Machine-learning estimates, not calculations

* diamond cubic Si (Fd-3m), N on Si's site next to interstitial Mn: ML-estimated HSE06 (remark: shallow levels aren't counted) charge-state transition level (+/0) under the CBM 0.6 eV